These calculated values have been blurred a little, so none is exact.

Within approximate DFT-r2SCAN, the energy on the substitutional site in the first atomic layer of Si relative to the main interface site for a substitutional Tl impurity (Ge or Si site) at the Ge-on-Si(111) interface (1.95×10¹⁴/cm²) comes to 0.22 eV.
For the SiGe (Ge fraction 0.5625)/Si0.8125Ge0.125Sn0.0625 heterojunction, pseudomorphic on Si0.75Ge0.25(001), we find the approximate HSE06 with spin–orbit coupling valence band discontinuity ΔE_v (positive if higher in Si0.4375Ge0.5625) to be 0.4 eV.
With exchange and correlation described by approximate DFT-r2SCAN, the metastable E(1-/2-) - E_VBM for the fluorine-magnesium pair (F(O)–Mg(Al)) in theta-aluminium oxide is about 5.36 eV.
Approximate r2SCAN+rVV10 puts the unrelaxed work of adhesion for monolayer MoSi2N4 on Y(0001) at about 0.64 J m-2.
Modelling a substitutional Zn impurity (Ge or Si site) at the Ge-on-Si(111) interface (1.95×10¹⁴/cm²) with approximate DFT-r2SCAN, one finds that the energy on the substitutional site in the first atomic layer of Ge relative to the main interface site is about 0.08 eV.
Checked the approximate DFT-HSE06 E(6+/5+) - E_VBM for the chlorine-nitrogen pair (Cl(O)–N(O)) in baddeleyite (zirconium oxide) (remark: Cl_O–N_O(+6) may not be converged; Cl_O–N_O(+5) may not be converged) and got about 1.2 eV.
